Learned estimates of DFT results

ML-DFT (r2SCAN) gives NaEuPS₄ [P2₁/m] a hole density of states mass of 18.3 m_e.

ML-DFT (r2SCAN) gives La6Ir7Ga16 [I41/amd] a cohesive energy of 4.91 eV/atom.

ML-DFT (r2SCAN) gives GeNb14Cr [P4/mmm] a unscreened plasma energy of free electrons of 5.13 eV.

ML-r²SCAN+rVV10 gives cubic AlP(100) covered by trigonal Pr₂O₂Se(0001) an interface dipole of -1.69 eV.